Machine-learning estimates, not calculations

Hf0.5Zr0.5O2 in hafnia's polar orthorhombic form, with Hf and Zr in alternate (001) planes, nearest-neighbour pair of C on the O sublattice and a single F interstitial by surrogate HSE06 => reaction energy gain for C_O(+2) + F_i(-1) → C_O–F_i(+1) 1.69 eV